Ce1 F1 O3 S1 in P6̄2c, hexagonal by ML-HSE06 hybrid DFT → estimated band gap 4.48 eV
Ag3 Sb1 Se2 in C2/m, monoclinic by ML-HSE06 hybrid DFT → estimated band gap 0.13 eV
Cl4 Se1 Tl2 in I4/mmm, tetragonal by ML-HSEsol → estimated band gap 2.53 eV
Sr2YTaO6 in C2/m by ML-HSE06 hybrid DFT → estimated band gap 5.39 eV
Cs1 Li4 Nb1 O5 in P1̄, triclinic by ML-HSE06 hybrid DFT → estimated band gap 5.58 eV
B4 Ge3 N8 in R3m, rhombohedral by ML-HSE06 hybrid DFT → estimated band gap 3.58 eV
Bi6 C18 Hg1 in Pmc2₁, orthorhombic by ML-HSE06 hybrid DFT → estimated band gap 0.00 eV
Al7GeCAs7S32 in P1 by ML-HSE06 hybrid DFT → estimated band gap 2.52 eV
Gd2 O5 V1 in P2₁/m, monoclinic by ML-HSE06 hybrid DFT → estimated band gap 2.88 eV
La10Sb3Se7 in C2/m by ML-HSE06 hybrid DFT → estimated band gap 0.00 eV
As2 Bi1 Co1 in Immm, orthorhombic by ML-HSE06 hybrid DFT → estimated band gap 0.00 eV
Al1 Pb1 Zr1 in P4/nmm, tetragonal by ML-HSE06 hybrid DFT → estimated band gap 0.00 eV